1. Ca8 F2 O1 Sb4 (I4/mmm): ML-r2SCAN+rVV10 hole mass (in the ab plane) 0.310 m_e
2. As1 Ba2 Ca17 N9 P2 (P4/mmm): ML-r²SCAN hole mass (in the ab plane) 1.57 m_e